Surrogate-model predictions

C (Fd-3m), Be migration by the interstitial mechanism, diamond-cubic, charge +2 by ML-estimated DFT (r2SCAN) -> migration barrier 1.12 eV
α-Al2O3 (No. 167), O(i)–Mn(i) center by ML-predicted hybrid DFT (HSE06) (remark: shallow levels aren't counted) -> transition level ε(+3/+2) measured from the VBM 1.63 eV
wurtzite GaN (No. 186), Ga(i)–Ga(i) center by ML-estimated hybrid DFT (HSE06) -> binding energy of the complex (positive = bound) for Ga(i)[+1] + Ga(i)[+1] + 2 e⁻ -> (Ga(i)–Ga(i))[0] 1.37 eV
m-HfO2, O(i)–Ag(Hf) center by estimated hybrid DFT (HSE06) (remark: shallow levels aren't counted) -> transition level ε(+1/0) measured from the VBM 0.97 eV